Estimates, from a fitted model

For each compound: ML-estimated high-frequency dielectric constant; ML-estimated static relative permittivity; ML-estimated average volume per atom [Å³]
CsSmGePbO₅ | 3.87 19.4 17.78
Mn₀.₃Sn₀.₇Se (space group Fm-3m, cubic) | 20.3 63 25.6
O4PtTi | 7.5 25.4 10.70
GaNaS₂ | 4.25 9.0 22.3
Al0.64In0.117Tl0.013Ga0.23N | 4.61 10.3 11.29
V₄SnS₈ | 12.7 14.8 18.09
Zn₄TlSr₂Sb₅ | 14.8 23.0 27.4
MnLa₂SrO₆ | 4.86 22.6 13.50
Al0.41In0.03Ga0.5488Fe0.0112N | 4.69 10.0 11.16
As₇IrO₁₂ | 4.05 8.3 14.93
Ni₃V₆La₄O₂₄ (space group P-1, triclinic) | 4.36 13.7 12.68
In₂Mg₃O₈ | 3.36 9.4 11.04
GeV₄Se₁.₂S₆.₈ | 12.0 12.8 17.83
InK₃SiTeO₄ | 3.32 8.1 21.1
As₂C₂O₉ | 2.80 5.8 12.16
HZn | 6.8 18.1 10.47
RbBa2CuF7 | 2.31 8.8 16.56
NiFe₃NaF₁₂ | 2.36 7.2 12.65
ZnSi₀.₂₅Ge₀.₇₅GaN₃ | 4.94 10.3 11.34
GaBaK₂H₇ | 3.34 8.8 15.67
Cr₂NiSe₄ | 15.2 19.4 18.07
Ga₀.₈₉In₀.₁₁P | 9.1 11.3 20.9
platinum monobromide | 8.0 8.3 23.4
O₃Hf | 3.95 12.9 11.40